Task: estimate the ML model of a learned potential result for amorphous SiO2–La2O3–Ta2O5 (90.7 mol% SiO2, 5.5 mol% La2O3, 3.8 mol% Ta2O5).
Answer: density 2.9 g/cm³

Q: What does ML-r²SCAN with hybrid band edges give for the a-BTbO3/gallium nitride insulator-semiconductor interface (remark: a learned potential made the glass; this method failed a lab check; 4f levels left out)?
A: The electron barrier is 2.7 eV.

Task: estimate the ML-r²SCAN+rVV10 result for amorphous Se81Zn19 oxide (remark: a learned potential made the glass).
Answer: density 4.3 g/cm³

Q: What does ML-r2SCAN give for tetragonal BaSO4 [I41/amd]?
A: The predicted band gap is 6.3 eV.